These calculated values have been blurred a little, so none is exact

| crystal | space group | case | functional | remark | result |
|---|---|---|---|---|---|
| zincblende GaP | - | phosphorus-site oxygen complexed with phosphorus-site nitrogen | approximate HSE06 | - | binding energy Eb (neutral defects, energy cost of separating the pair) 0.59 eV |
| zincblende SZn | F-43m, #216 | zinc divacancy | approximate HSE06 | v_Zn–v_Zn can rearrange into a lower defect | binding energy Eb (V_Zn[2−] + V_Zn[−] → (V_Zn-V_Zn)[3−], energy cost of separating the pair) 0.08 eV |
| wurtzite GaN | P63mc | Mn on Ga's site next to interstitial Ga | approximate HSE06 | Mn_Ga–Ga_i(+2) has rearranged away from the named sites | binding energy Eb (EF = Ev + Eg/2, energy cost of separating the pair) 3.59 eV |
| zincblende InP | - | phosphorus antisite on the indium site complexed with indium-site beryllium | approximate HSE06 | - | binding energy Eb (Be_In[−] + P_In[+] → (Be_In-P_In)[0], energy cost of separating the pair) -0.12 eV |
| periclase (MgO) | - | oxygen vacancy complexed with magnesium-site lithium | approximate HSE06 | - | binding energy Eb (Li_Mg[−] + V_O[+] → (Li_Mg-V_O)[0], energy cost of separating the pair) 0.61 eV |
| w-AlN | - | aluminum-site scandium complexed with nitrogen-site carbon | approximate HSE06 | C_N–Sc_Al(+4) may not be converged; C_N(+5) may not be converged | binding energy Eb (p-type limit, EF = Ev, energy cost of separating the pair) 0.64 eV |
| monoclinic HfO2 | - | hafnium-site indium complexed with oxygen-site carbon | approximate HSE06 | - | binding energy Eb (neutral defects, energy cost of separating the pair) 3.46 eV |
| zincblende GeSi | - | silicon-site antimony complexed with silicon-site phosphorus, ordered alloy | approximate HSE06 | P_Si(+1) can rearrange into a lower defect | binding energy Eb (n-type limit, EF = Ec, energy cost of separating the pair) 0.24 eV |
| diamond cubic Si | - | zinc–vacancy pair | approximate HSE06 | - | binding energy Eb (neutral defects, energy cost of separating the pair) 1.78 eV |
| B4 OZn | - | zinc-site magnesium complexed with oxygen-site fluorine | approximate HSE06 | - | binding energy Eb (n-type limit, EF = Ec, energy cost of separating the pair) -0.06 eV |
| alpha-Al2O3 | R-3c, #167 | oxygen-site chlorine complexed with aluminum-site carbon | approximate HSE06 | C_Al–Cl_O can rearrange into a lower defect | binding energy Eb (EF = Ev + Eg/2, energy cost of separating the pair) 1.09 eV |
| monoclinic Ga2O3 | - | gallium-site silicon complexed with oxygen-site nitrogen | approximate HSE06 | N_O–Si_Ga(+5) is lower with its parts further apart; N_O–Si_Ga(+5) has rearranged away from the named sites; the host may rearrange around N_O–Si_Ga(+5); N_O–Si_Ga(+5) may not be converged | binding energy Eb (N_O[4+] + Si_Ga[+] → (N_O-Si_Ga)[5+], energy cost of separating the pair) -1.78 eV |